Li4GeO4 (Cmcm), F on O's site by ML-r²SCAN with HSE06 band edges (remark: further charges may be stable) => (+/0) level relative to the valence band maximum 4.3 eV
Ba2MgWO6 (Fm-3m), interstitial H by ML-r²SCAN with HSE06 band edges (remark: further charges may be stable) => (+/0) level relative to the valence band maximum 3.7 eV
K2GeSe3 (No. 2), arsenic at the selenium position by ML-DFT-HSE06 (remark: further charges may be stable) => (+/0) level relative to the valence band maximum 0.9 eV
Nb2Pd3Se8 (No. 55), tungsten at the niobium position by ML-DFT-HSE06 (remark: further charges may be stable) => (+/0) level relative to the valence band maximum 0.9 eV
KSb (P21/c), Te on Sb's site by ML-DFT-HSE06 (remark: further charges may be stable) => (+/0) level relative to the valence band maximum 0.7 eV
Na2CuAlP2 (No. 72), selenium at the phosphorus position by ML-DD-RSH-CAM (remark: further charges may be stable) => (+/0) level relative to the valence band maximum 1.8 eV
TiO2 (No. 60), gallium at the titanium position by ML-DFT-HSE06 (remark: further charges may be stable) => (+/0) level relative to the valence band maximum 0.5 eV
GeW2AsSe4 (No. 174), selenium self-interstitial by ML-DFT-HSE06 (remark: further charges may be stable) => (+/0) level relative to the valence band maximum 0.3 eV
K3NbS4 (P-43m), interstitial K by ML-DD-RSH-CAM (remark: further charges may be stable) => (+/0) level relative to the valence band maximum 4.2 eV
GeSiS3 (No. 14), gallium at the germanium position by ML-DFT-HSE06 (remark: further charges may be stable) => (+/0) level relative to the valence band maximum 1.2 eV
InN (No. 186), nitrogen vacancy by ML-DFT-HSE06 (remark: further charges may be stable) => (+/0) level relative to the valence band maximum 0.6 eV
Ga2WN4 (No. 31), aluminum at the gallium position by ML-r²SCAN with HSE06 band edges (remark: further charges may be stable) => (+/0) level relative to the valence band maximum 0.0 eV
CuCdAlTe3 (Cm), V on Cu's site by ML-DFT-HSE06 (remark: further charges may be stable) => (+/0) level relative to the valence band maximum 1.2 eV
MgZn2O3 (No. 169), nitrogen at the oxygen position by ML-DFT-HSE06 (remark: further charges may be stable) => (+/0) level relative to the valence band maximum 0.6 eV
LiBaCeSe3 (No. 63), barium self-interstitial by ML-DD-RSH-CAM (remark: further charges may be stable) => (+/0) level relative to the valence band maximum 3.1 eV
MgTiO3 (No. 148), hydrogen interstitial by ML-DD-RSH-CAM (remark: further charges may be stable) => (+/0) level relative to the valence band maximum 4.9 eV